Estimates for ideal, clean interfaces

| crystal | method | remark | result |
|---|---|---|---|
| Zn(0001)/rock salt-structured MgO(001) | surrogate r2SCAN+rVV10 | this method failed a lab check: a work of adhesion's change between two substrates | ideal work of separation (W_sep) 0.51 J/m^2 |
| cubic TbTe(100) on cubic MgPd(110) | surrogate r2SCAN+rVV10 | - | separation work 1.26 J/m^2 |